Rough figures, taken from calculations and perturbed at random

[approximate HSE06] HfO2 in Pca21, complex of Al replacing a Hf atom and a Si atom occupying a Hf site (remark: the host may rearrange around Al_Hf–Si_Hf(+1); the host may rearrange around Al_Hf–Si_Hf(+2)): +2/+1 ionization level above the VBM = 0.61 eV
[approximate HSE06] silicon, Au occupying one Si site as a nearest neighbour of Mn at an interstitial site: energy gain upon Au_Si(-1) + Mn_i(0) → Au_Si–Mn_i(-1) = 1.66 eV
[approximate HSE06] cubic In2O3, Sn_In-V_In complex (remark: the host may rearrange around Sn_In–v_In(+1)): energy of the +1/-2 transition below the conduction band bottom = 1.26 eV
[approximate HSE06] β-Ga2O3, Ge_Ga substitution paired with Mg replacing a Ga atom: binding energy (positive if they attract) (between neutral defects) = 3.97 eV